Machine-learning estimates, not calculations

The 1NN complex of one I atom in place of a host O atom with W occupying one Hf site in monoclinic HfO2 (P21/c) was studied in surrogate HSE06 (remark: shallow levels aren't counted), where its distance of the +1/0 level below the conduction band equals 1.5 eV.

Within ML-HSE06, the N_O-W_Al complex in θ-Al2O3 (C2/m) is found to have a complex binding energy for total charge 0 of 1.52 eV.